1. In0.125Al0.8125Ga0.0625N/AlxGa1−xN (x = 0.375) heterostructure grown on AlN(0001): ML-HSE06 with spin–orbit coupling (remark: this method failed a lab check) valence band lineup (In0.125Al0.8125Ga0.0625N measured from Al0.375Ga0.625N) -0.14 eV
2. Ge2TeSe (Pmc21): ML-r2SCAN+rVV10 hole eff. mass 0.218 mₑ
3. Ga12In30S22Se36 glass: ML-r2SCAN with HSE06's shift (remark: a learned potential made the glass; this method failed a lab check) predicted Tauc-plot optical bandgap 1.39 eV
4. K12Li3Ta3Cu2Si7O31 (P2_1/c, #14): ML-r2SCAN hole eff. mass 28.5 mₑ
5. CaSi2 (P-3m1, #164), (10-11)-oriented surface: an ML model of the study of adsorption in HSE06+D4 (starting from r2SCAN's structures) ΔE_ads(CO) at the HSE06-D4 level -0.79 eV
6. Zr2Ru2AlBi (I-42d, #122), for T = 300 K: ML-r2SCAN k_L (no isotope scattering) 8.1 W/(m·K)
7. monolayer WSSe (S side down) on Ru(10-11): ML-r2SCAN+rVV10 with HSE06 band edges (remark: this method failed a lab check) Schottky barrier Φ_n 0.74 eV
8. MoTeCl2O2F4 (Cm, #8): ML-r2SCAN+rVV10 incompressibility 20.9 GPa
9. Rb6Na2UCoTe6 (P4mm, #99): ML-r2SCAN+rVV10 hole eff. mass 18.2 mₑ
10. ZrTa deposited on amorphous Al2O3: ML-r2SCAN (remark: a learned potential made the glass; this method failed a lab check) EWF 3.69 eV
11. LaAcO2Te (I4mm, #107), (110)-oriented surface, from the bulk band edges: ML-r2SCAN+rVV10 ionisation energy 4.09 eV
12. Bi2TeS2 (R-3m): ML-r2SCAN+rVV10 (remark: without LO-TO splitting) maximum zone-center phonon frequency (no LO-TO splitting) 240 cm^-1
13. Sr4As2O (I4/mmm), C on As's site: ML-r2SCAN+rVV10 with HSE06 band edges (remark: further charges may be stable) charge-state transition level (+/0) referenced to the VBM 0.49 eV
14. UMn4Al11 (Fm-3m, #225): ML-r2SCAN ΔE_f -0.25 eV/atom
15. amorphous Sb28Ge22S36Se14: ML-r2SCAN+rVV10 (remark: a learned potential made the glass) Young's modulus 24.2 GPa
16. HfTe3(001) (P2_1/m) grown on BaTiO3(100) (P4mm), lattice match 4: ML-r2SCAN+rVV10 (remark: this method failed a lab check) work of separation 0.42 J m⁻²
17. Sc2VSn4Mo2O18 (Cm, #8), (11-1)-oriented surface, from the bulk band edges: ML-r2SCAN ionisation energy 5.84 eV
18. Mg7CoO8 (R-3m), temperature: 300: ML-r2SCAN isotopically pure average lattice thermal conductivity at 300 K (r2SCAN, BTE) 25.2 W/(m·K)
19. CaAl2B2TeO10 (P312, #149): ML-r2SCAN total (electronic + ionic) dielectric constant 8.3
20. W3Te2Se7Br10 (P-1, #2): ML-r2SCAN+rVV10 predicted E_gap 1.32 eV
21. RbCl (Fm-3m, #225), (100)-oriented surface: ML-r2SCAN+rVV10 ionisation energy 6.41 eV
22. Ba6GaCu5Si9 (P-3, #147): ML-PBEsol with spin–orbit coupling intrinsic resistivity at 300 K 71 μΩ-cm
23. CaIrH3 (Cmcm, #63): ML-r2SCAN ΔE_f -0.56 eV/atom
24. Ba4As4Te11 (Pnnm, #58): ML-r2SCAN+rVV10 incompressibility 28.4 GPa
25. Tc3Ru deposited on amorphous SiO2: ML-r2SCAN (remark: a learned potential made the glass) unrelaxed work of adhesion 1.25 J m⁻²
26. stack with a mixed oxide of barium (75%) and molybdenum (25%) between amorphous SiO2 and amorphous HfO2: ML-r2SCAN (remark: a learned potential made the glass; this method failed a lab check; the HfO2 is largely crystalline) V_th shift -1.148 V
27. double-layer SrAsS3: ML-r2SCAN+rVV10 (remark: this method failed a lab check) work of separation 0.260 J m⁻²
28. MgAg(100) (Pm-3m) deposited on FeGaN2(100) (Pmc2_1) [wurtzite (11-20)]: ML-r2SCAN+rVV10 with HSE06 band edges (remark: this method failed a lab check) Schottky barrier Φ_n 1.17 eV
29. Co3(C4O4)2(OH)2 (C2/m, #12): ML-r2SCAN ΔE_f -0.87 eV/atom
30. P0.67Pb0.33O2.005 glass: ML-r2SCAN+rVV10 (remark: a learned potential made the glass) material density 4.70 g/cm³
31. Mg2NiS3O12 (C2/m): ML-r2SCAN+U and HSE06 high-frequency dielectric constant ε_∞ 2.57
32. Hf5Si3 on ZnO(000-1): ML-r2SCAN with HSE06 band edges (remark: this method failed a lab check) Schottky barrier Φ_n 0.07 eV